Task: estimate the ML-hybrid DFT (HSE06) result for monoclinic Cu$_{2}$P$_{14}$H$_{12}$O$_{7}$ (0 0 1) [No. 14] (from the bulk band edges).
Answer: ionization potential 6.02 eV

Q: What does ML-hybrid DFT (HSE06) give for the (310) surface of Sr2Cu2S3 [C2/m] (from the bulk band edges)?
A: The ionization potential is 4.36 eV.

Q: What does ML-hybrid DFT (HSE06) give for monoclinic SrSiP$_{3}$ (1 0 0) [No. 14] (from the bulk band edges)?
A: The ionization potential is 4.37 eV.

Q: What does ML-DFT (r2SCAN) give for monoclinic hafnium oxide (1 0 $\bar{4}$) [No. 14] (from the bulk band edges)?
A: The ionization potential is 7.23 eV.

Task: estimate the ML-hybrid DFT (HSE06) result for triclinic Ge(C$_{2}$HO$_{4}$)(C$_{2}$H$_{2}$O$_{4}$)·2H$_{2}$O (0 1 $\bar{2}$) [No. 2] (from the bulk band edges).
Answer: ionization potential 8.14 eV

Task: estimate the ML-DFT (r2SCAN) result for tetragonal Sr$_{3}$K$_{2}$Sc$_{2}$O$_{5}$Fe$_{2}$ (1 0 3) [No. 139] (from the bulk band edges).
Answer: ionization potential 2.30 eV

Q: What does ML-hybrid DFT (HSE06) give for orthorhombic C$_{3}$H$_{3}$O$_{2}$Br (1 0 0) [No. 36] (from the bulk band edges)?
A: The ionization potential is 6.84 eV.

Q: What does ML-DFT (r2SCAN) give for the (010) surface of MgBe2Se3 [Cc] (from the bulk band edges)?
A: The ionization potential is 6.09 eV.

Q: What does ML-hybrid DFT (HSE06) give for the (3-1-21) surface of Cs2Pd(SeO4)2 [R3] (from the bulk band edges)?
A: The ionization potential is 7.29 eV.

Q: What does ML-r²SCAN+rVV10 give for trigonal tin disulfide (10$\bar{1}$3) [No. 164] (from the bulk band edges)?
A: The ionization potential is 6.87 eV.

Task: estimate the ML-hybrid DFT (HSE06) result for the (201) surface of Lu2Ti2O7 [C2/m] (from the bulk band edges).
Answer: ionization potential 8.09 eV

Task: estimate the ML-hybrid DFT (HSE06) result for the (11-20) surface of Tb3UO6(BO3) [P63] (from the bulk band edges) (remark: 4f levels left out).
Answer: ionization potential 6.38 eV

Q: What does ML-r²SCAN+rVV10 give for the (130) surface of In2AlAs3 [Imm2] (from the bulk band edges)?
A: The ionization potential is 5.20 eV.

Task: estimate the ML-DFT (r2SCAN) result for the (116) surface of Li4CaN2 [I41/amd] (from the bulk band edges).
Answer: ionization potential 2.97 eV

Q: What does ML-DFT (r2SCAN) give for orthorhombic AlC$_{2}$P (1 1 0) [No. 26] (from the bulk band edges)?
A: The ionization potential is 5.35 eV.

Q: What does ML-hybrid DFT (HSE06) give for rhombohedral Pr$_{4}$Si$_{3}$S$_{12}$ (10$\bar{1}$4) [No. 161] (from the bulk band edges) (remark: 4f levels left out)?
A: The ionization potential is 6.69 eV.

Q: What does ML-r²SCAN+rVV10 give for monoclinic HgBaTe$_{2}$ (1 0 0) [No. 14] (from the bulk band edges)?
A: The ionization potential is 5.20 eV.

Q: What does ML-DFT (r2SCAN) give for tetragonal barium tungstate (0 0 1) [No. 88] (from the bulk band edges)?
A: The ionization potential is 7.38 eV.

Task: estimate the ML-DFT (r2SCAN) result for monoclinic W$_{2}$NdLiO$_{8}$ (1 0 0) [No. 12] (from the bulk band edges) (remark: 4f levels left out).
Answer: ionization potential 7.25 eV

Task: estimate the ML-hybrid DFT (HSE06) result for tetragonal GaP$_{2}$ (0 0 1) [No. 96] (from the bulk band edges).
Answer: ionization potential 5.51 eV

Task: estimate the ML-DFT (r2SCAN) result for trigonal TiHf$_{2}$Ba$_{3}$O$_{9}$ (0001) [No. 164] (from the bulk band edges).
Answer: ionization potential 4.21 eV

Q: What does ML-r²SCAN+rVV10 give for the (0001) surface of Li4BaTe3 [R-3m] (from the bulk band edges)?
A: The ionization potential is 4.42 eV.

Task: estimate the ML-hybrid DFT (HSE06) result for monoclinic TaInTl$_{2}$S$_{5}$ (1 1 1) [No. 9] (from the bulk band edges).
Answer: ionization potential 5.77 eV

Task: estimate the ML-r²SCAN+rVV10 result for the (310) surface of Mg2CdSeTe2 [Cmc21] (from the bulk band edges).
Answer: ionization potential 6.13 eV

Task: estimate the ML-hybrid DFT (HSE06) result for the (001) surface of CaAgP [P21/m] (from the bulk band edges).
Answer: ionization potential 2.45 eV

Q: What does ML-DFT (r2SCAN) give for trigonal BaRuAs$_{2}$O$_{8}$ (11$\bar{2}$0) [No. 147] (from the bulk band edges)?
A: The ionization potential is 6.53 eV.

Q: What does ML-DFT (r2SCAN) give for the (100) surface of BiNbO4 [Pnna] (from the bulk band edges)?
A: The ionization potential is 6.87 eV.

Q: What does ML-hybrid DFT (HSE06) give for the (001) surface of (NH4)2PO2NH2S [P-1] (from the bulk band edges)?
A: The ionization potential is 6.00 eV.

Q: What does ML-hybrid DFT (HSE06) give for the (010) surface of Rb2TaNiSe4 [Fddd] (from the bulk band edges)?
A: The ionization potential is 5.14 eV.

Q: What does ML-DFT (r2SCAN) give for hexagonal GaSrLa$_{3}$S$_{7}$ (10$\bar{1}$0) [No. 173] (from the bulk band edges)?
A: The ionization potential is 5.33 eV.

Task: estimate the ML-DFT (r2SCAN) result for the (010) surface of Nb3AlN6 [Cmc21] (from the bulk band edges).
Answer: ionization potential 6.39 eV

Task: estimate the ML-DFT (r2SCAN) result for triclinic CuGa$_{11}$K$_{2}$S$_{18}$ (0 0 1) [No. 2] (from the bulk band edges).
Answer: ionization potential 4.41 eV